# ML estimates

Task: estimate the ML-r²SCAN result for Yb3Si5/AlGaSb2(001).
Answer: interface energy 0.43 J/m²